Output of a DFT surrogate for known or invented materials (not first-principles results)

[ML-r2SCAN meta-GGA] MgNb2B6 in P6/mmm: estimated energy band gap = 0.0 eV
[ML-HSE06 + spin-orbit coupling] Si₀.₂₅Ge₀.₆₂₅Sn₀.₁₂₅–AlAs heterointerface (substrate: Si₀.₇₁₈₇₅Ge₀.₂₈₁₂₅(001)) (remark: this method failed a lab check): band offset CBM(second layer) − CBM(first layer) = -0.1 eV
[ML-r2SCAN+rVV10 with HSE06 band edges] I4/mcm Mo5Si3(110) on P63/mmc SrIn2P2(0001) (remark: this method failed a lab check): n-type Schottky barrier = 0.9 eV
[ML-r2SCAN+rVV10] non-crystalline hafnium gallium oxide (Ga/(Hf+Ga) = 0.38) (remark: a learned potential made the glass): E = 136 GPa
[ML-r2SCAN meta-GGA] V₆RhCu intermetallic in Pm3̄, No. 200, (111) slab: surface energy γ = 2.9 J m⁻²
[ML-r2SCAN+rVV10] Nb₃WSe₈ (niobium tungsten selenide) in Cm, No. 8, (001) slab: work function φ = 5.6 eV
[ML-HSE06 hybrid DFT] La₂ZnMnO₆ (lanthanum zinc manganese oxide) in P2₁/c, No. 14: estimated energy band gap = 3.4 eV
[ML-r2SCAN+rVV10] Al₃Sc (111) coating on β-YF3-structured YF₃ (001) (remark: this method failed a lab check): work of separation W_sep = 0.7 J m⁻²
[ML-r2SCAN+rVV10] Cu₆Re₅I₃₀O₄ in C2/c, No. 15: E_f = -0.3 eV per atom
[ML-r2SCAN+rVV10] amorphous Ge4Se44Te52 (remark: a learned potential made the glass): per-atom formation energy = 0.1 eV per atom
[ML-HSE06 + spin-orbit coupling] Al₀.₀₆₂₅Ga₀.₉₃₇₅As₀.₅Sb₀.₅–In₀.₇₅Al₀.₂₅As₀.₁₂₅P₀.₈₇₅ heterointerface (substrate: GaAs(001)) (remark: this method failed a lab check): band offset VBM(first layer) − VBM(second layer) = 1.0 eV
[ML-r2SCAN+rVV10 with HSE06 band edges] Ba₅Sn₅Sb₄As₆ in P1, No. 1, point defect As_Sn (remark: further charges may be stable): acceptor ionization energy (-/0) = 0.5 eV
[ML-RPBE] Dy₃Pt₄Sn₄ intermetallic in Immm, No. 71, (011) slab: OH adsorption energy using the revised PBE functional of Hammer, Hansen and Nørskov = -1.2 eV
[ML-HSE06 + spin-orbit coupling] GaAs₁₋ₓSbₓ (x = 0.125)–InₓAl₁₋ₓP (x = 0.5625) heterointerface (substrate: GaAs(001)) (remark: this method failed a lab check): band offset VBM(first layer) − VBM(second layer) = 0.9 eV
[ML-r2SCAN+rVV10] Mg₇Cd₁₄GeBr₄₆ in C2, No. 5, (103̄) slab: surface energy γ = 0.3 J m⁻²
[ML-r2SCAN meta-GGA] Hf2N2Se in Pnc2 (remark: without LO-TO splitting): highest Γ-point phonon frequency = 681 cm⁻¹
[ML-r2SCAN+rVV10 with HSE06 band edges] film of Fm3̄m Ag (111) on Pna2₁ BeSiN₂ (010) (remark: this method failed a lab check): n-type Schottky barrier = 3.6 eV
[ML-r2SCAN+rVV10] SrRhO3 in I4/mcm, (211) surface: surface energy γ = 1.6 J m⁻²
[ML-r2SCAN meta-GGA] Li₄GaRh₃O₈ (lithium gallium rhodium oxide) in R3̄m, No. 166: hole mass = 4 mₑ
[ML-r2SCAN meta-GGA] Fe₃Lu/a-HfO₂ interface (remark: a learned potential made the glass; this method failed a lab check): metal gate effective work function = 3.5 eV
[ML-r2SCAN+rVV10 with HSE06 band edges] film of Pm3̄m TiIr₃ (110) on Imma Zn₂SnO₄ (001) [spinel (100)] (remark: this method failed a lab check): n-type Schottky barrier = 0.1 eV
[ML-r2SCAN meta-GGA] ScIr₃₁ intermetallic in Imm2, No. 44: E_f = -0.1 eV per atom
[ML-RPBE] AuCu₃ intermetallic in Pm3̄m, No. 221, (111) slab: adsorption energy of atomic sulfur at the GGA-RPBE level = -0.8 eV
[ML-r2SCAN+rVV10] Fm3̄m NaBr (100)/Pm3̄m K₃AuO (110) (remark: this method failed a lab check): work of separation W_sep = 0.3 J m⁻²